Values estimated by a neural network for known or invented materials.

Ag2HPO4 (P3112) by ML-r2SCAN → isotopically pure average lattice thermal conductivity at 300 K (r2SCAN, BTE) 0.84 W m-1 K-1
Al9Mn6Si (P4/mmm) by ML-r2SCAN → shear modulus of elasticity 77 GPa
Ga2In2ZnAs4Te (Cm), (11-2) facet by ML-r2SCAN+rVV10 → valence band maximum below the vacuum level 5.19 eV
Ni3Sn2VP6O24 (R3) by ML-r2SCAN+U → shear modulus of elasticity 58 GPa
non-crystalline Ga11Ge8Sb5Se76 by ML-r2SCAN+D3 (remark: a learned potential made the glass) → formation energy -0.19 eV atom⁻¹
AuNi15Ge4 (P4/mmm) by ML-r2SCAN, quasi-harmonic to first order → average linear CTE at 300 K (r2SCAN) 12.4 ppm/°C
orthorhombic PdF4 (010) deposited on orthorhombic Ta3I7 (001) by ML-r2SCAN+rVV10 (remark: this method failed a lab check) → work of separation (WoS) 1.00 J m⁻²
Zr5Ge3 on c-BN (001) by ML-r2SCAN with HSE06 band edges (remark: this method failed a lab check) → Schottky barrier Φn 3.18 eV